Surrogate-model predictions

We ran ML-r²SCAN+rVV10 on Pnma CoB(210) on Pnma SrRuO3(010) and found that its work of separation W_sep is 2.74 J/m2.

When Fd-3m LaRh2(110) on I4/mmm NbPd3(112) is calculated with ML-r²SCAN+rVV10, the work of separation W_sep is 3.39 J/m2.

We ran ML-r²SCAN+rVV10 on AlB2-type ThNi2(10-11) on top of cubic Mg2Sn(110) (remark: this method failed a lab check: work of separation) and found that its work of separation W_sep is 1.78 J/m2.

We ran ML-r²SCAN+rVV10 on cubic ScPd3(110) on top of orthorhombic ScSi(010) and found that its work of separation W_sep is 3.89 J/m2.

When I4/mcm Nb5Ge3(101) on I41/amd TiO2(101) is calculated with ML-r²SCAN+rVV10 (remark: this method failed a lab check: work of separation), the work of separation W_sep is 2.17 J/m2.

When I41md NbP(001) on P213 CoSi(100) is calculated with ML-r²SCAN+rVV10, the work of separation W_sep is 4.22 J/m2.

We ran ML-r²SCAN+rVV10 on orthorhombic Cu2GeTe3(010) on top of cubic SnF3(111) (remark: this method failed a lab check: work of separation) and found that its work of separation W_sep is 0.2 J/m2.

We ran ML-r²SCAN+rVV10 on spinel ZnRh2O4(100) on top of tetragonal NdOBr(001) and found that its work of separation W_sep is 1.14 J/m2.

We ran ML-r²SCAN+rVV10 on tetragonal Cr5B3(001) on top of cubic Pd3Sn(100) and found that its work of separation W_sep is 4.84 J/m2.

When cubic TbHg(110) on top of triclinic CaGe2O5(10-1) is calculated with ML-r²SCAN+rVV10 (remark: this method failed a lab check: work of separation), the work of separation W_sep is 2.62 J/m2.

When rock-salt HoS(100) on top of rhombohedral Sr2NBr(10-11) is calculated with ML-r²SCAN+rVV10 (remark: this method failed a lab check: work of separation), the work of separation W_sep is 0.68 J/m2.

We ran ML-r²SCAN+rVV10 on hexagonal Ta4AlC3(0001) on top of orthorhombic Ir2Si(100) and found that its work of separation W_sep is 5.59 J/m2.

We ran ML-r²SCAN+rVV10 on orthorhombic TiSi(001) on top of trigonal Ag2BaS2(0001) (remark: this method failed a lab check: work of separation) and found that its work of separation W_sep is 1.59 J/m2.

We ran ML-r²SCAN+rVV10 on bcc Ta(100) on top of tetragonal MgSiAs2(110) (remark: this method failed a lab check: work of separation) and found that its work of separation W_sep is 3.31 J/m2.

We ran ML-r²SCAN+rVV10 on hexagonal ZnO(10-10) on top of TiO2(112) [I4_1/amd] and found that its work of separation W_sep is 0.97 J/m2.

When tetragonal Ti5Si4(001) on top of tetragonal MoO2(100) is calculated with ML-r²SCAN+rVV10, the work of separation W_sep is 2.44 J/m2.